Machine-learning estimates for real and hypothetical materials (not simulated directly):

LaPb3 on Si(001), with segregated Mg was studied in ML-r2SCAN with HSE06 band edges (remark: this method failed a lab check), where its n-SBH equals 0.25 eV.
Within ML-r2SCAN with HSE06 band edges, a HfGa3/AlGaN2(10-10) stack (remark: this method failed a lab check) is found to have an n-SBH of 1.32 eV.
Sc3In on Si(001) was studied in ML-r2SCAN with HSE06 band edges (remark: this method failed a lab check), where its n-SBH equals 0.11 eV.
a Pd5B2/diamond(111) stack was studied in ML-r2SCAN with HSE06 band edges (remark: this method failed a lab check), where its n-SBH equals 4.26 eV.
Within ML-r2SCAN with HSE06 band edges, a NbIr/CdTe(001) stack (remark: this method failed a lab check) is found to have an n-SBH of 0.53 eV.
Within ML-r2SCAN with HSE06 band edges, a TiIr/Si(111) stack (remark: this method failed a lab check) is found to have an n-SBH of 0.40 eV.
Within ML-r2SCAN with HSE06 band edges, VSn2 on diamond(001) (remark: this method failed a lab check) is found to have an n-SBH of 4.16 eV.
LaZn on Si(110) was studied in ML-r2SCAN with HSE06 band edges (remark: this method failed a lab check), where its n-SBH equals 0.44 eV.